Every entry in this file is a machine-learned estimate of what the listed functional would return, not a calculated or measured result. Some random noise has been added.

The ML-r2SCAN result for the relaxed work of separation (cost per unit area of detaching the film, with the impurity on the more favourable face) of Al(001) on MgB2(10-11) (aluminium diboride structure) with O impurities at 7.4e14 cm⁻² trapped beneath the film (remark: not checked against measurements) is 1.43 J/m².
Note on an overlayer of Au(001) on rutile-type GeO2(100) with 5.3 F atoms per square nanometre at the buried interface (remark: not checked against measurements): separation energy per unit area (after relaxation, impurity kept on the side that minimizes the energy) with ML-r2SCAN is about 1.0 J/m2.
With the ML-HSE06 functional, the defect-defect binding energy for the Ag_i defect and the Cl_O substitutional defect side by side in β-Ga2O3 (remark: all defects neutral) works out to -0.69 eV.
The ML-r2SCAN prediction for the segregation energy (best interface site versus semiconductor bulk, negative values favour pile-up) of C substituting for Si placed at the Ta2AlC-on-Si(001) interface (remark: an idealized interface) is -0.97 eV.
Evaluating the complex binding energy (sum of the two neutral formation energies minus that of the neutral pair) for the first-neighbour pair formed by an extra Ru atom between lattice sites and a vacancy left by a missing W atom in bulk 2H-WSe2 with ML-HSE06 gives 4.3 eV.
The ML-r2SCAN+rVV10 number for the work of adhesion (energy per area to part the interface into relaxed surfaces, leaving the impurity where the energy is lower) of the CuAu(101)/WO2(100) (tugarinovite structure) boundary decorated with H impurities at 1.2e15 cm⁻² (remark: this method has passed no lab check, and failed one on pairs that react) is 0.94 J/m2.
For Sb on the Si sublattice at the interface between WB (relaxed from COD 9008954) and Si(001) (remark: an idealized interface), we find the ML-r2SCAN best-site segregation energy (interface minus semiconductor interior) to be -0.5 eV.
If ML-HSE06 is used for a vacancy whose nearest neighbours include two Be and one P in germanium (remark: all defects neutral), the resulting total binding energy is about 2.79 eV.
ML-r2SCAN puts the segregation energy (negative when the best interface site is more stable than a site inside the semiconductor) for the Se-on-Si substitution at the junction of amorphous Zr0.9Al0.1O1.95 and Si(001) (remark: an idealized interface; a learned potential made the glass) at about -1.64 eV.
[ML-HSE06] The pair binding strength (energy by which the neutral pair lies below its separate neutral constituents) for Hf0.5Zr0.5O2 in hafnia's polar orthorhombic form, with Hf and Zr in alternate (001) planes containing a vacancy left by a missing Hf atom and one B atom in place of a host Zr atom as nearest neighbours is 0.3 eV.
For a system consisting of the Pt(111)/O-ended PtCoO2(0001) (delafossite structure) boundary decorated with P at 8.3 atoms per nm² (remark: not checked against measurements), the ML-r2SCAN relaxed separation work (lower of the values for leaving the impurity on the film or on the substrate) is 0.99 J/m2.
Note on a defect pair in bulk 2H-WS2 with Hf substituting for W next to interstitial Au: pair dissociation energy (energy needed to split the neutral pair into isolated neutral defects) with ML-HSE06 is 1.4 eV.
ML-r2SCAN predicts the dopant segregation energy (positive if the dopant prefers the semiconductor interior to every interface site) for the Pd interstitial located at the Ge(001)/Ni2Ge boundary (remark: an idealized interface) to be -2.0 eV.
When one Ga atom in place of a host Si atom at the interface between Nb3In and Si(111) (remark: an idealized interface) is treated with ML-r2SCAN, the segregation energy per atom (most stable interface position minus a position inside the semiconductor) is about -1.0 eV.
The ML-r2SCAN relaxed separation work (lower of the values for leaving the impurity on the film or on the substrate) for a layer of Pd(001) on a substrate of CrB-type VB(101) with O at 8.9 atoms per nm² sandwiched between them (remark: not checked against measurements) is 0.4 J/m2.
Checked the ML-HSE06 pair binding energy for the Pd_i defect and the Al_Si substitutional defect side by side in Si (remark: all defects neutral) and got 1.38 eV.
The ML-r2SCAN work of separation (relaxed separated slabs minus the joined interface, per unit area, with the impurity on its preferred side) for the Ni(111)/LaOBr(001) (matlockite structure) interface with 11.6 atoms/nm² of B (remark: not checked against measurements) is 0.4 J/m2.
